Estimates, from a fitted model

ML-estimated Debye temperature Θ_D [K]:
Fe$_7$As$_4$: 301
Mg(GaSn)6: 228
NaIn$_5$: 144
BaPtPb$_{2.8}$Zn$_{1.2}$: 161
W$_7$Y$_3$ (#217): 281
TlPb$_2$: 94.0
Pb0.74Se0.26: 119
Bi$_2$Sr$_2$Rh$_2$OF$_2$: 197
Lu$_4$LiPt: 192
Ba$_3$Eu$_2$O$_6$: 295
Na$_{0.88}$Nb$_3$O$_{0.22}$N$_{3.78}$: 529
Ga3.6Cu0.5Se0.4: 281
Ce$_2$Sm$_4$Ir$_3$: 157
BaNi$_{13}$ (#226): 381
Ca$_{0.96}$Mn$_{0.04}$Te: 240
GeOs: 282
Al2Pd5Se: 248
TaRuAs: 318
La5NiPb3: 159
CeAsPt: 232
ZnCdSiGeAs4: 293
Ba$_2$CuTe$_{0.4}$Mo$_{0.6}$O$_6$ (#87): 359
Sr0.04Eu0.96Ag1.75P2 (I4/mmm): 228
CsP$_2$: 158